Estimated by a model fitted to DFT

| crystal | space group | case | functional | result |
|---|---|---|---|---|
| monoclinic HfO2 | P21/c | 1NN complex of Li occupying one Hf site with a single H interstitial | ML-HSE06 | equilibrium binding energy at the conduction band's bottom -0.28 eV |
| SiC | P63mc | +2 state of the interstitial Mo atom, 4H | estimated HSE06 | kinetic barrier to long-range diffusion 2.95 eV |